Estimates, from a fitted model

Columns: ML-estimated heat of formation [eV/at.]; ML-estimated highest optical mode frequency [cm-1]; ML-estimated volume per atom [Å³ per atom]; ML-estimated volume modulus [GPa]; ML-estimated thermal conductivity κ [W/(m K)]
TlCl3 = -0.8 330 28.7 13 0.77
Ag2Sb = 0.01 147 20.4 73 25
AgCoGa = -0.07 249 14.16 130 17
Mg4P3 = -0.8 387 21.4 59 5.0
AgReS4 = -0.32 474 19.81 41 2.1
W0.9Mo0.1Se2 = -0.66 330 20.2 50 25
TcF4 = -2.3 700 13.06 27 2.8
Ni3Fe4SmSe3O6 = -1.4 546 13.57 100 3.1